Surrogate-model predictions

When the ZrW2(110)/MoSi2(101) interface is calculated with ML-r²SCAN+rVV10, the work of separation (WoS) is 4.8 J/m2. We ran ML-r²SCAN+rVV10 on I4/mmm TaNi2(112) on Pa-3 ZnSe2(100) (remark: this method failed a lab check: work of separation) and found that its work of separation (WoS) is 3.5 J/m2. We ran ML-r²SCAN+rVV10 on P-6m2 WN(10-10) on P6/mmm ThNi2(0001) and found that its work of separation (WoS) is 3.1 J/m2. When the Rb2HgO2(110)/KInTe2(100) interface is calculated with ML-r²SCAN+rVV10, the work of separation (WoS) is 0.2 J/m2. When Bi(0001) on CoSi(110) (FeSi structure) is calculated with ML-r²SCAN+rVV10 (remark: this method has passed no lab check, and failed one on pairs that react), the interfacial cleavage energy is 0.8 J/m2. We ran ML-r²SCAN+rVV10 on R-3m KErTe2(11-20) on P-6m2 GaSe(0001) and found that its work of separation (WoS) is 0.3 J/m2. We ran ML-r²SCAN+rVV10 on Fd-3m LuRh2(100) on P4/mmm FeNi(001) and found that its work of separation (WoS) is 4.1 J/m2. We ran ML-r²SCAN+rVV10 on Au(111) bonded to RuB2(110) (remark: this method has passed no lab check, and failed one on pairs that react) and found that its interfacial cleavage energy is 2.5 J/m2. When P6/mmm CoSn(20-21) on Fm-3m Rh(110) is calculated with ML-r²SCAN+rVV10, the work of separation (WoS) is 3.5 J/m2. When I4/mmm In(110) on Pm-3m Ti3InN(100) is calculated with ML-r²SCAN+rVV10, the work of separation (WoS) is 2.1 J/m2. We ran ML-r²SCAN+rVV10 on the NiMnSb(111)/Zr5Te6(11-20) interface and found that its work of separation (WoS) is 1.9 J/m2. When Pd(111) on NbC(110) (rock salt structure) is calculated with ML-r²SCAN+rVV10 (remark: this method has passed no lab check, and failed one on pairs that react), the interfacial cleavage energy is 4.2 J/m2. When Pm-3n Nb3Au(110) on Im-3m Na(100) is calculated with ML-r²SCAN+rVV10, the work of separation (WoS) is 1.4 J/m2. When the Au(100)/YSe(100) interface is calculated with ML-r²SCAN+rVV10, the work of separation (WoS) is 2.3 J/m2. When the Li(111)/Tm(0001) interface is calculated with ML-r²SCAN+rVV10, the work of separation (WoS) is 1.5 J/m2. When the PrH2(110)/ThRh3(111) interface is calculated with ML-r²SCAN+rVV10, the work of separation (WoS) is 2.5 J/m2. We ran ML-r²SCAN+rVV10 on Cmcm YSi(001) on P63/mmc Hf(10-10) and found that its work of separation (WoS) is 3 J/m2. We ran ML-r²SCAN+rVV10 on the SnO(001)/CoAsS(010) interface and found that its work of separation (WoS) is 1.2 J/m2. We ran ML-r²SCAN+rVV10 on the tetragonal MoO2(101)/ZrGe(010) interface and found that its work of separation (WoS) is 2.4 J/m2. We ran ML-r²SCAN+rVV10 on the ZnGeAs2(100)/Si3Ge(110) [diamond structure (100)] interface and found that its work of separation (WoS) is 2.9 J/m2. When the NiAl(110)/ScRh3(100) interface is calculated with ML-r²SCAN+rVV10, the work of separation (WoS) is 4.3 J/m2. When Pm-3n Mo3Ga(111) on Pnnm Zr2Se(010) is calculated with ML-r²SCAN+rVV10, the work of separation (WoS) is 3.8 J/m2. When the SrTiO3(110)/BeF2(10-11) interface is calculated with ML-r²SCAN+rVV10, the work of separation (WoS) is 1.2 J/m2. We ran ML-r²SCAN+rVV10 on Fm-3m Co2FeAl(110) on P-4m2 InGaP2(100) [zincblende (110)] (remark: this method failed a lab check: work of separation) and found that its work of separation (WoS) is 2.6 J/m2.